Formula  Symmetry  Case  Theory  Remark  (+/0) CTL above the VBM [eV]
cubic Be3 Mg1 Te4  P-43m  Te-on-Be antisite defect  ML-hybrid DFT (HSE06)  further charges may be stable  0.67
Zn2GaO2N  Cmc21  F on O's site  ML-r2SCAN with HSE06 band edges  further charges may be stable  2.63
NaP  P212121  Se on P's site  ML-DD-RSH-CAM  further charges may be stable  0.86
cubic Ba1 O3 Zr1  Pm-3m  Ta dopant on a Zr site  ML-r2SCAN with HSE06 band edges  further charges may be stable  4.30
orthorhombic Ga1 O4 V1  Cmcm  Si dopant on a Ga site  ML-DD-RSH-CAM  further charges may be stable  4.34
trigonal Ge1 Nb1 O6 Sc1  P-31m  C dopant on an O site  ML-hybrid DFT (HSE06)  further charges may be stable  3.09
monoclinic Na1 O8 Ta3  P2_1/c  native Ta interstitial  ML-r2SCAN with HSE06 band edges  further charges may be stable  4.33
monoclinic O2 Sr1  C2/c  Cl dopant on an O site  ML-r2SCAN with HSE06 band edges  further charges may be stable  1.49
monoclinic Ag2 Cd1 S3 Se1 Sn1  Cm  In dopant on a Cd site  ML-hybrid DFT (HSE06)  further charges may be stable  1.10
CaC2  I4/mmm  V on C's site  ML-DD-RSH-CAM  further charges may be stable  2.59
MgZnSeS  R3m  Cu on Zn's site  ML-hybrid DFT (HSE06)  further charges may be stable  0.01
Al1 Sb1  -  Te dopant on a Sb site  ML-hybrid DFT (HSE06)  further charges may be stable  1.67